BiTiSe₂(120) slab (space group Pmmm); ML-r²SCAN+rVV10; work function: 4.53 eV